Estimates for ideal, clean interfaces

With ML-predicted r2SCAN+rVV10, we obtain for tetragonal FePt(001) on top of rhombohedral NaHF2(11-20) (remark: this method failed a lab check: work of separation) a work per unit area to separate the interface into two free surfaces of 0.57 J/m2. Calculations on P213 CoSi(110) on I-42d AgInSe2(101) with ML-predicted r2SCAN+rVV10 (remark: this method failed a lab check: work of separation) yield a work per unit area to separate the interface into two free surfaces of 1.23 J/m2. With ML-predicted r2SCAN+rVV10, we obtain for face-centered cubic Au(111) on top of cubic HoTl(110) a work per unit area to separate the interface into two free surfaces of 2.53 J/m2. With ML-predicted r2SCAN+rVV10, we obtain for Pmn21 Cu3AsS4(110) on Fd-3m ZnCr2O4(111) a work per unit area to separate the interface into two free surfaces of 0.9 J/m2. Calculations on orthorhombic TiSi(001) on top of W5Si3-type V5Si3(110) with ML-predicted r2SCAN+rVV10 yield a work per unit area to separate the interface into two free surfaces of 3.71 J/m2. Calculations on body-centered cubic V(110) on top of pyrochlore La2Sn2O7(100) with ML-predicted r2SCAN+rVV10 (remark: this method failed a lab check: work of separation) yield a work per unit area to separate the interface into two free surfaces of 3.71 J/m2. Calculations on cubic HfRu(100) on top of body-centered cubic Mo(111) with ML-predicted r2SCAN+rVV10 yield a work per unit area to separate the interface into two free surfaces of 5.11 J/m2. Calculations on hexagonal PdTe(0001) on top of cubic YH2(111) with ML-predicted r2SCAN+rVV10 yield a work per unit area to separate the interface into two free surfaces of 2.01 J/m2. With ML-predicted r2SCAN+rVV10, we obtain for monoclinic Ni3Sn4(100) on top of hexagonal NbN(10-11) a work per unit area to separate the interface into two free surfaces of 3.55 J/m2. Calculations on I4/mmm TiAl3(112) on R3m NiS(10-11) with ML-predicted r2SCAN+rVV10 yield a work per unit area to separate the interface into two free surfaces of 2.56 J/m2. With ML-predicted r2SCAN+rVV10, we obtain for hexagonal Co(10-11) on top of hexagonal WSe2(0001) (remark: this method failed a lab check: work of separation) a work per unit area to separate the interface into two free surfaces of 0.9 J/m2. With ML-predicted r2SCAN+rVV10, we obtain for cubic BAs(110) on top of tetragonal LaOF(100) a work per unit area to separate the interface into two free surfaces of 0.52 J/m2. Calculations on cubic CdTe(110) on top of stannite-type Cu2CdSnTe4(101) with ML-predicted r2SCAN+rVV10 yield a work per unit area to separate the interface into two free surfaces of 0.5 J/m2. Calculations on Fm-3m Pd(110) on I-42d CuAlSe2(110) with ML-predicted r2SCAN+rVV10 (remark: this method failed a lab check: work of separation) yield a work per unit area to separate the interface into two free surfaces of 2.1 J/m2. With ML-predicted r2SCAN+rVV10, we obtain for cubic ScB12(100) on top of cubic Laves phase YRh2(100) a work per unit area to separate the interface into two free surfaces of 4.44 J/m2. Calculations on CrB-type TaB(111) on top of orthorhombic Y3GaO6(110) with ML-predicted r2SCAN+rVV10 (remark: this method failed a lab check: work of separation) yield a work per unit area to separate the interface into two free surfaces of 1.75 J/m2. Calculations on tetragonal Ba4As2O(101) on top of orthorhombic Al4CO4(110) with ML-predicted r2SCAN+rVV10 yield a work per unit area to separate the interface into two free surfaces of 0.98 J/m2. Calculations on cubic ScSb(100) on top of cubic RbCl(100) with ML-predicted r2SCAN+rVV10 (remark: this method failed a lab check: work of separation) yield a work per unit area to separate the interface into two free surfaces of 0.25 J/m2. Calculations on P63/mmc Mg(10-10) on P212121 Ag2GeO3(010) with ML-predicted r2SCAN+rVV10 (remark: this method failed a lab check: work of separation) yield a work per unit area to separate the interface into two free surfaces of 2.33 J/m2. Calculations on P4/mmm TiAlN2(001) [rock salt (100)] on C2/m In2Ge2O7(010) with ML-predicted r2SCAN+rVV10 (remark: this method failed a lab check: work of separation) yield a work per unit area to separate the interface into two free surfaces of 2.43 J/m2. Calculations on fcc Cu(110) on top of tetragonal Co2B(110) with ML-predicted r2SCAN+rVV10 yield a work per unit area to separate the interface into two free surfaces of 4.07 J/m2. With ML-predicted r2SCAN+rVV10, we obtain for Pm-3m CoGa(110) on Fm-3m Pt(111) a work per unit area to separate the interface into two free surfaces of 3.87 J/m2. Calculations on cubic SrS(100) on top of orthorhombic OsP2(101) with ML-predicted r2SCAN+rVV10 yield a work per unit area to separate the interface into two free surfaces of 0.77 J/m2. With ML-predicted r2SCAN+rVV10, we obtain for Pm-3m RbCaF3(110) on R-3m RbHoO2(0001) a work per unit area to separate the interface into two free surfaces of 0.2 J/m2.